Surrogate-model predictions

crystal, method, remark, work of separation [J/m²]
P21/c MoO2(10-1) on I4/mcm W5Si3(101), estimated r2SCAN+rVV10, -, 2.69
PtGe₂(010) deposited on LaTe(100), estimated r2SCAN+rVV10, -, 1.56
PdGe(111) deposited on RbSmO₂(101̄1), estimated r2SCAN+rVV10, this method failed a lab check: work of separation, 0.98
P63/mmc Ti2GaC(0001) on P6/mmm YSi2(10-11), estimated r2SCAN+rVV10, -, 3.59
W₅Si₃(100) deposited on Mo₃Ga(100), estimated r2SCAN+rVV10, -, 4.14
Au(111) deposited on LaYO₃(110), estimated r2SCAN+rVV10, this method failed a lab check: work of separation, 0.89
AcH₂(111) deposited on Ag(100), estimated r2SCAN+rVV10, -, 1.6
BaNbO₃(110) deposited on Si₃Ge(110) [diamond structure (100)], estimated r2SCAN+rVV10, this method failed a lab check: work of separation, 1.28
NbTe₂(101̄) deposited on MgAg(100), estimated r2SCAN+rVV10, -, 0.86
P212121 As2O5(100) on Pnnm FeAs2(101), estimated r2SCAN+rVV10, -, 1.78
Sc₅Si₃(101̄0) deposited on WSe₂(0001), estimated r2SCAN+rVV10, this method failed a lab check: work of separation, 1.17
P63/mmc GaSe(0001) on I41/amd SrCu2O2(100), estimated r2SCAN+rVV10, -, 0.51
GeAsSe(001) deposited on MgCN₂(011̄2), estimated r2SCAN+rVV10, -, 0.27
AuSn(101̄1) deposited on CuAu(101), estimated r2SCAN+rVV10, -, 1.87
C2/m Nb6C5(110) on P21/m TaSe3(10-1), estimated r2SCAN+rVV10, -, 1.77
PbI₂(0001) deposited on Al₅C₃N(0001), estimated r2SCAN+rVV10, -, 0.27